Estimated by a model fitted to DFT

Task: estimate the ML-estimated HSE06 result for interstitial Ga next to interstitial Ga in beta-Ga2O3.
Answer: energy released by the reaction Ga_i(+1) + Ga_i(+3) → Ga_i–Ga_i(+4) -0.61 eV

Q: What does ML-HSE06 give for the N_O-Ni_i pair in HfO2 (Pca21) (remark: shallow levels aren't counted)?
A: The CBM-referenced depth of ε(+1/0) is 3.17 eV.